Machine-learning estimates for known or invented materials (not first-principles results):

crystal, space group, case, method, remark, result
TiZn3 on AlGaN2(000-1), -, -, ML-r²SCAN with HSE06 band edges, this method failed a lab check, electron barrier 1.90 eV
Sr4Mn3O10, "Pbca, orthorhombic", -, ML-r²SCAN+U, -, electron effective mass 7.2 electron masses
Ba11Cd6Sb12, "C2/m, monoclinic", -, ML-r²SCAN+rVV10, -, shear modulus 21.9 GPa
Ba4BeSi6S12N2O2, P-3, -, ML-r²SCAN0, -, estimated band gap 5.48 eV
Rb2Si4O9, "P63/m, hexagonal", -, "ML-r²SCAN+rVV10, without spin-orbit coupling, over all directions", -, electron effective mass 0.48 electron masses
NaPaAs2, "R-3m, rhombohedral", "Pt replacing As (PtAs), in the growth that favours it most", ML-r²SCAN with HSE06 band edges, further charges may be stable, formation energy with Fermi level in mid gap 1.31 eV
K2SeBr6, "I4/m, tetragonal", -, ML-HSEsol, -, electronic permittivity 4.48
CoPSe3 (2L), -, -, ML-r²SCAN+rVV10, this method failed a lab check, work of separation 0.296 J/m²
Fr3SiH7, "P4/mbm, tetragonal", -, ML-DFT-r2SCAN, -, electronic permittivity 3.23
Hf2Ta2O9, Amm2, -, "ML-HSE06, on the structure from r²SCAN", -, electronic permittivity in HSE06 4.41
film of V(110) on Ti-terminated CaTiO3(010) (orthorhombic perovskite type), -, -, ML-r²SCAN+rVV10 with HSE06 band edges, -, electron barrier 0.25 eV
Al2TeSeO, I41md, N on O's site, ML-DFT-HSE06, further charges may be stable, transition level above valence band (0/-1) 0.56 eV